Estimates for ideal, clean interfaces

Task: estimate the ML-r2SCAN+rVV10 result for Fm-3m ScSb(100) on P63mc CdSe(10-10) (remark: this method failed a lab check: work of separation).
Answer: work of separation 0.61 J/m²

Q: What does ML-r2SCAN+rVV10 give for I-42d CaGeN2(100) covered by P63mc CdSe(10-10)?
A: The work of separation is 1.13 J/m².

Q: What does ML-r2SCAN+rVV10 give for Im-3m Mo(100) on Ia-3 La2O3(110) (remark: this method failed a lab check: work of separation)?
A: The work of separation is 1.64 J/m².

Q: What does ML-r2SCAN+rVV10 give for P-4m2 InGaP2(112) [zincblende (110)] covered by Fm-3m PbTe(110)?
A: The work of separation is 0.46 J/m².

Q: What does ML-r2SCAN+rVV10 give for I-4 Ti3Ge(110) covered by R-3m Bi(01-12)?
A: The work of separation is 2 J/m².

Task: estimate the ML-r2SCAN+rVV10 result for Fm-3m Au(111) on Pnnm PtGe2(010).
Answer: work of separation 1.94 J/m²

Task: estimate the ML-r2SCAN+rVV10 result for Pm-3m Po(100) on P63/mmc MoSe2(0001) (remark: this method failed a lab check: work of separation).
Answer: work of separation 0.44 J/m²

Task: estimate the ML-r2SCAN+rVV10 result for Fm-3m Rb2Te(111) covered by Fm-3m Pt(111) (remark: this method failed a lab check: work of separation).
Answer: work of separation 0.98 J/m²

Task: estimate the ML-r2SCAN+rVV10 result for Pm-3m NiAl(110) on P-3m1 Ta2C(01-11).
Answer: work of separation 3.33 J/m²

Q: What does ML-r2SCAN+rVV10 give for Cmcm VB(010) covered by P-6m2 NbN(10-10)?
A: The work of separation is 5.39 J/m².

Q: What does ML-r2SCAN+rVV10 give for P4/nmm AcOBr(001) covered by Pnnm In4Te3(010)?
A: The work of separation is 0.2 J/m².

Task: estimate the ML-r2SCAN+rVV10 result for Zr(0001) on YSi(010) (CrB structure) (remark: this method has passed no lab check, and failed one on pairs that react).
Answer: work of separation 2.39 J/m²

Task: estimate the ML-r2SCAN+rVV10 result for I-42d CuGaS2(110) covered by Fm-3m Rh(100) (remark: this method failed a lab check: work of separation).
Answer: work of separation 2.46 J/m²

Task: estimate the ML-r2SCAN+rVV10 result for Fm-3m Al(100) on Fm-3m BaTe(100) (remark: this method failed a lab check: work of separation).
Answer: work of separation 0.52 J/m²

Q: What does ML-r2SCAN+rVV10 give for Pnma Cr3C(010) covered by P42/mnm IrO2(100)?
A: The work of separation is 6.1 J/m².

Q: What does ML-r2SCAN+rVV10 give for Fm-3m CaF2(110) covered by Fm-3m LiI(100)?
A: The work of separation is 0.62 J/m².